Provenance: each value below was estimated by a machine-learned model emulating the named method, and none was calculated or measured. Some random noise has been added.

This section concerns a single Pt interstitial paired with the Cu_Ga substitutional defect at nearest-neighbour distance in zinc-blende GaAs, whose binding energy (energy released when two neutral defects form a neutral pair) in surrogate HSE06 is 1.42 eV.
We consider Al(111) on rock salt-type HfC(110) with B impurities at 8.8e14 cm⁻² where the two meet (remark: this method has passed no lab check, and failed one on pairs that react), for which the surrogate r2SCAN+rVV10 work of separation (relaxed separated slabs minus the joined interface, per unit area, with the impurity on its preferred side) is 1.7 J/m2.
Using surrogate r2SCAN, we find that the segregation energy per dopant atom for the Cr interstitial where CoSi2 meets Si(110) (remark: an idealized interface) is about -3.4 eV.
Modelling a substitutional Hf atom and Zn at an interstitial site side by side in diamond with surrogate HSE06, one finds that the pair stabilization energy (energy saved by combining two neutral defects into a neutral complex) is about 3.01 eV.
Using surrogate r2SCAN+rVV10, we find that the relaxed work of separation (cost per unit area of detaching the film, with the impurity on the more favourable face) for Cr(110) deposited over B impurities at 7.1e14 cm⁻² on rock salt-type TaC(110) (remark: this method has passed no lab check, and failed one on pairs that react) is 4.1 J/m2.
